Machine-learning estimates, not calculations

Crystal, Symmetry, System, Method, Result
rhombohedral LaAlO₃, R3̄c, tungsten–niobium defect pair (W(Al)–Nb(Al)), estimated HSE06, binding energy (positive if they attract) (Nb_Al(+1) + W_Al(+1) → Nb_Al–W_Al(+2)) 0.16 eV
cubic Y2O3, Ia-3, In on Y's site next to interstitial Cu, surrogate HSE06, binding energy (positive if they attract) (between neutral defects) 0.52 eV
diamond cubic Si, Fd3̄m, nickel–phosphorus defect pair (Niᵢ–P(Si)), estimated HSE06, binding energy (positive if they attract) (Fermi level at the valence band's top) -0.08 eV
CaF2, Fm-3m, Si on F's site next to interstitial Li, surrogate HSE06, binding energy (positive if they attract) (Si_F(-2) + Li_i(+1) → Si_F–Li_i(-1)) 1.8 eV
β-Si₃N₄, -, antimony–arsenic defect pair (Sb(Si)–As(N)), ML-HSE06, binding energy (positive if they attract) (between neutral defects) 0.92 eV
anatase TiO2, I41/amd, Sr on Ti's site next to Zn on Ti's site, ML-HSE06, binding energy (positive if they attract) (Fermi level at the host's own trapped hole's level) 0.1 eV
monoclinic Ga₂O₃, -, copper–tellurium defect pair (Cuᵢ–Te(O)), estimated HSE06, binding energy (positive if they attract) (between neutral defects) 0.43 eV
ferroelectric orthorhombic HfO₂, -, hafnium–vacancy defect pair (Hfᵢ–Vac(O)), estimated HSE06, binding energy (positive if they attract) (Fermi level at mid-gap) -0.57 eV
zincblende SiGe, F4̄3m, "manganese–gold defect pair (Mnᵢ–Au(Si)), ordered alloy structure", surrogate HSE06, binding energy (positive if they attract) (Au_Si(-1) + Mn_i(0) → Au_Si–Mn_i(-1)) 1.35 eV
4H-SiC, P63mc, Mg on Si's site next to interstitial Na, estimated HSE06, binding energy (positive if they attract) (between neutral defects) 3.38 eV
wurtzite AlN, P6₃mc, gallium–chlorine defect pair (Ga(Al)–Cl(N)), ML-predicted HSE06, binding energy (positive if they attract) (Cl_N(+2) + Ga_Al(0) → Cl_N–Ga_Al(+2)) 0.13 eV
ZB GaAs, -, fluorine–aluminum defect pair (Fᵢ–Al(Ga)), ML-estimated HSE06, binding energy (positive if they attract) (Al_Ga(0) + F_i(+1) → Al_Ga–F_i(+1)) 0.24 eV
bixbyite In2O3, Ia-3, Ca on In's site next to interstitial Cu, ML-HSE06, binding energy (positive if they attract) (Fermi level at the conduction band's bottom) 0.77 eV
diamond-cubic Ge, Fd3̄m, zinc–arsenic defect pair (Zn(Ge)–As(Ge)), ML-predicted HSE06, binding energy (positive if they attract) (between neutral defects) 1.62 eV
wurtzite GaN, P6₃mc, selenium–rhenium defect pair (Se(N)–Re(Ga)), surrogate HSE06, binding energy (positive if they attract) (between neutral defects) 1.22 eV
low quartz (SiO₂), -, copper–lithium defect pair (Cuᵢ–Li(Si)), surrogate HSE06, binding energy (positive if they attract) (Li_Si(-3) + Cu_i(+1) → Li_Si–Cu_i(-2)) 3.71 eV
2H-MoS₂, -, titanium–rhenium defect pair (Ti(Mo)–Re(Mo)), ML-predicted HSE06, binding energy (positive if they attract) (Re_Mo(+1) + Ti_Mo(-2) → Re_Mo–Ti_Mo(-1)) 0.84 eV
C, Fd-3m, O on C's site next to Te on C's site, ML-predicted HSE06, binding energy (positive if they attract) (O_C(0) + Te_C(0) → O_C–Te_C(0)) 5.64 eV
baddeleyite (ZrO₂), -, fluorine–boron defect pair (Fᵢ–B(Zr)), ML-predicted HSE06, binding energy (positive if they attract) (B_Zr(0) + F_i(0) → B_Zr–F_i(0)) 1.73 eV
MgO, Fm-3m, Li on Mg's site next to interstitial Cu, estimated HSE06, binding energy (positive if they attract) (between neutral defects) 6.57 eV
Cu2O, Pn-3m, Zr on Cu's site next to interstitial K, estimated HSE06, binding energy (positive if they attract) (between neutral defects) 0.92 eV
CuAu-I ordered InGaAs₂, P4̄m2, "zirconium–tungsten defect pair (Zr(Ga)–W(In)), ordered alloy structure", surrogate HSE06, binding energy (positive if they attract) (Fermi level at mid-gap) -0.1 eV
HfZrO₄, Pc, "tungsten–carbon defect pair (W(Hf)–C(Zr)), ordered alloy structure", estimated HSE06, binding energy (positive if they attract) (C_Zr(+3) + W_Hf(+2) → C_Zr–W_Hf(+5)) 0.02 eV
zincblende GaP, F4̄3m, tin–aluminum defect pair (Sn(Ga)–Al(Ga)), surrogate HSE06, binding energy (positive if they attract) (Al_Ga(0) + Sn_Ga(+1) → Al_Ga–Sn_Ga(+1)) 0.02 eV
α-Al2O3, R-3c, La on Al's site next to interstitial Cu, surrogate HSE06, binding energy (positive if they attract) (La_Al(0) + Cu_i(-1) → La_Al–Cu_i(-1)) 0.76 eV
B4 ZnO, -, nickel–phosphorus defect pair (Niᵢ–P(O)), surrogate HSE06, binding energy (positive if they attract) (P_O(-1) + Ni_i(+1) → P_O–Ni_i(0)) 1.04 eV
Si₂N₂O, Cmc2₁, beryllium–beryllium defect pair (Beᵢ–Be(Si)), ML-HSE06, binding energy (positive if they attract) (between neutral defects) 9.02 eV
BN, F4̄3m, tantalum–antimony defect pair (Ta(B)–Sb(B)), ML-estimated HSE06, binding energy (positive if they attract) (Sb_B(0) + Ta_B(+1) → Sb_B–Ta_B(+1)) 1.25 eV